Output of a DFT surrogate for possibly hypothetical materials (not calculations):

formula, symmetry, case, functional, remark, result
calcium bromide fluoride (CaBrF), P4/nmm, -, ML-DFT-r2SCAN, -, bulk modulus 33 GPa
a-HfO2 with a crystalline Ta3CoN4 metal gate, -, -, ML-DFT-r2SCAN, a learned potential made the glass; this method failed a lab check, effective work function 4.6 eV
RbSeCN(0 1 0) slab, Pnma, from the bulk band edges, ML-r²SCAN+rVV10, -, ionization energy 5.5 eV
La3CrIn2O10, P2_1/m, -, ML-r²SCAN+U, -, mean electron mass 6 m_e
"amorphous HfLuAlON (26.1 at.% Hf, 5.7 at.% Lu, 3.9 at.% Al, 59.8 at.% O and 4.5 at.% N)", -, -, ML-r²SCAN with HSE06's shift, a learned potential made the glass; this method failed a lab check, estimated Tauc gap 4.6 eV
InxAl1−xP (x = 0.5625)/In0.0625Al0.9375As0.9375Sb0.0625 heterojunction on a (110) GaAs substrate, -, -, ML-HSE06 with spin–orbit coupling, this method failed a lab check, electron barrier from the first layer into the second -0.1 eV
Ni(100)/Co2AlSi2(01-11) stack, -, -, ML-r²SCAN+rVV10, this method failed a lab check, work of separation 4.2 J/m²
"amorphous Ge-Te-As-Se (35 at.% Te, 9 at.% As and 8 at.% Se, balance Ge)", -, -, ML-r²SCAN with HSE06's shift, a learned potential made the glass; this method failed a lab check, estimated Tauc gap 0.4 eV